# Approximate values from a learned model for possibly hypothetical materials (not calculations)

Calculations on the (01-12) surface of HfMn6NbC6 [R-3c] with ML-r2SCAN yield a surface energy γ of 1.8 J m-2.

With ML-r²SCAN with HSE06 band edges, we obtain for a vacancy on the O sublattice in cubic TiHf3O8 [Ia-3] (in the growth limit that most favours this defect) (remark: further charges may be stable) an energy of defect formation with the Fermi level at the gap centre of -1.0 eV.

Calculations on amorphous Se58Ti42 oxide with ML-r2SCAN (remark: a learned potential made the glass) yield an estimated electronic gap counting tail states of 2.7 eV.

Calculations on a pair of Al_Mg and Mg_Al antisite defects in hexagonal TiMgAl [P63/mmc] (charge: 0) with ML-r2SCAN yield an E_f (close antisite pair) of 0.6 eV.

With an ML model of a dielectric-dependent hybrid+SOC, we obtain for the junction between BaHf0.75Ti0.25O3 and BaSn0.75Ge0.25O3, pseudomorphic on CaZr0.75Ti0.25O3(001) (remark: this method failed a lab check) a valence band lineup (BaHf0.75Ti0.25O3 measured from BaSn0.75Ge0.25O3) of 0.2 eV.

With ML-r2SCAN, we obtain for tetragonal Hf2CuAl [P4/mmm] an unscreened plasma frequency of 4.1 eV.

With ML-r2SCAN, we obtain for tetragonal ZnIn2Ru3Rh18 [P4/mmm] a K0 of 250 GPa.

Calculations on the (001) surface of LaAcCrN4 [P21/m] with ML-r2SCAN yield a surface energy γ of 0.8 J m-2.